{"compound": "Ta6Rh5Ga", "space_group": "Immm", "method": "ML-r2SCAN", "states at the Fermi level [per eV per atom]": 0.68}
{"compound": "RuSr2Ba", "space_group": "Pmmn", "method": "ML-r2SCAN", "states at the Fermi level [per eV per atom]": 0.49}
{"compound": "AuPd3La2Ge4", "space_group": "P-4m2", "method": "ML-r2SCAN", "states at the Fermi level [per eV per atom]": 0.44}
{"compound": "ZrTaPt4", "space_group": "C2/m", "method": "ML-r2SCAN", "states at the Fermi level [per eV per atom]": 0.29}
{"compound": "InAu3Ca2", "space_group": "Cm", "method": "ML-r2SCAN", "states at the Fermi level [per eV per atom]": 0.51}
{"compound": "Ta3Co6RhTi2", "space_group": "R3m", "method": "ML-r2SCAN", "states at the Fermi level [per eV per atom]": 0.60}
{"compound": "Zn2Cu3Y", "space_group": "P6/mmm", "method": "ML-r2SCAN", "states at the Fermi level [per eV per atom]": 0.49}
{"compound": "Y2Ni3Cu", "space_group": "P63/mmc", "method": "ML-r2SCAN", "states at the Fermi level [per eV per atom]": 0.56}
{"compound": "Zn2ScZr", "space_group": "I4/mmm", "method": "ML-r2SCAN", "states at the Fermi level [per eV per atom]": 0.58}
{"compound": "TcPaY9Ge4", "space_group": "P-62m", "method": "ML-r2SCAN", "states at the Fermi level [per eV per atom]": 0.59}
{"compound": "V2Si3", "space_group": "P-3m1", "method": "ML-r2SCAN", "states at the Fermi level [per eV per atom]": 0.50}
{"compound": "AgPtTaZn", "space_group": "F-43m", "method": "ML-r2SCAN", "states at the Fermi level [per eV per atom]": 0.34}